Machine-learning estimates, not calculations

wurtzite GaN (P63mc), Ag on Ga's site next to interstitial Be by surrogate DFT-HSE06 (remark: shallow levels aren't counted) => charge-state transition level (0/+1) referenced to the VBM 0.63 eV
monoclinic ZrO$_2$ (No. 14), chlorine-tin pair (Cl$_\text{i}$–Sn$_\text{Zr}$) by surrogate DFT-HSE06 (remark: shallow levels aren't counted) => charge-state transition level (-3/-1) referenced to the VBM 4.27 eV
bromellite (BeO), vanadium interstitial neighboring boron substituting for beryllium by surrogate DFT-HSE06 (remark: shallow levels aren't counted) => charge-state transition level (+1/+2) referenced to the VBM 5.65 eV
h-BN (P63/mmc), F on N's site next to interstitial Fe by ML-predicted DFT-HSE06 (remark: shallow levels aren't counted) => charge-state transition level (0/+1) referenced to the VBM 2.53 eV
4H-SiC, tellurium-fluorine pair (Te$_\text{C}$–F$_\text{C}$) by estimated DFT-HSE06 (remark: shallow levels aren't counted) => charge-state transition level (-1/0) referenced to the VBM 2.89 eV
hexagonal La2O3 (P-3m1), Cl on O's site next to N on O's site by estimated DFT-HSE06 (remark: shallow levels aren't counted) => charge-state transition level (+2/+3) referenced to the VBM 1.91 eV
zinc-blende GaAs (F-43m), As on Ga's site next to a vacancy of Ga by estimated DFT-HSE06 (remark: shallow levels aren't counted) => charge-state transition level (-2/-1) referenced to the VBM 1.19 eV
monoclinic Ga$_2$O$_3$, molybdenum-magnesium pair (Mo$_\text{Ga}$–Mg$_\text{Ga}$) by ML-predicted DFT-HSE06 (remark: shallow levels aren't counted) => charge-state transition level (+1/+2) referenced to the VBM 1.73 eV
alpha-quartz SiO2 (P3221), P on Si's site next to Sr on Si's site by ML-estimated DFT-HSE06 (remark: shallow levels aren't counted) => charge-state transition level (0/+1) referenced to the VBM 1.66 eV
tetragonal TiSrO$_3$, iron-iron pair (Fe$_\text{Ti}$–Fe$_\text{Ti}$) by surrogate DFT-HSE06 (remark: shallow levels aren't counted) => charge-state transition level (-3/-2) referenced to the VBM 3.25 eV
ZnGaInO$_4$ (No. 10), niobium-aluminum pair (Nb$_\text{Zn}$–Al$_\text{Ga}$), ordered alloy by ML-estimated DFT-HSE06 (remark: shallow levels aren't counted) => charge-state transition level (+2/+3) referenced to the VBM 2.15 eV
alpha-quartz GeO$_2$ (No. 152), yttrium-carbon pair (Y$_\text{Ge}$–C$_\text{O}$) by ML-predicted DFT-HSE06 (remark: shallow levels aren't counted) => charge-state transition level (0/+1) referenced to the VBM 3.34 eV